Estimates for ideal, clean interfaces

## Cu (111)/LaSb (100) interface
estimated r2SCAN+rVV10 results
interfacial work of separation: 1.74 J/m²

## ZnO (10-10)/ZnGeN$_{2}$ (100) interface
estimated r2SCAN+rVV10 results
interfacial work of separation: 3.16 J/m²

## Ni(001) on MgB2(10−11) (aluminium diboride structure)
estimated r2SCAN+rVV10 results
remark: this method has passed no lab check, and failed one on pairs that react
interfacial work of separation: 4.25 J/m²

## Pmmn RuB2(001) on Cmce P(010)
estimated r2SCAN+rVV10 results
remark: this method failed a lab check: work of separation
interfacial work of separation: 2.85 J/m²

## GaPO$_{4}$ (01−12) covered by Ir (001)
estimated r2SCAN+rVV10 results
remark: this method failed a lab check: a work of adhesion's change between two substrates
interfacial work of separation: 1.14 J/m²

## Pnma Ru2Si(010) on P4/mbm Mo3B2(110)
estimated r2SCAN+rVV10 results
interfacial work of separation: 5.48 J/m²

## Ti$_{3}$B$_{4}$ (001)/tetragonal BaTiO$_{3}$ (110) interface
estimated r2SCAN+rVV10 results
remark: this method failed a lab check: work of separation
interfacial work of separation: 2.06 J/m²

## Hf$_{3}$Al$_{3}$C$_{5}$ (0001)/Rh$_{2}$S$_{3}$ (001) interface
estimated r2SCAN+rVV10 results
remark: this method failed a lab check: work of separation
interfacial work of separation: 2.66 J/m²

## Fm-3m Co2MnAl(110) on Pm-3m SrTl(110)
estimated r2SCAN+rVV10 results
interfacial work of separation: 2.26 J/m²

## 4H-structured SiC (10−10) covered by Zr (0001)
estimated r2SCAN+rVV10 results
remark: this method failed its lab check
interfacial work of separation: 4.24 J/m²

## Rb$_{2}$TeCl$_{6}$ (111)/YVO$_{4}$ (100) interface
estimated r2SCAN+rVV10 results
interfacial work of separation: 0.52 J/m²

## HfGeO$_{4}$ (001)/IrF$_{3}$ (10-14) interface
estimated r2SCAN+rVV10 results
interfacial work of separation: 1.99 J/m²